According to ML-HSE06, IrBiAs in Pmn21 has a predicted bandgap energy of 0.00 eV.